Output of a DFT surrogate for materials that may not exist (not calculations)

zirconium monotelluride in P6_3/mmc, hexagonal
functional: ML-DFT (PBEsol)
modulus of elasticity in shear: 57 GPa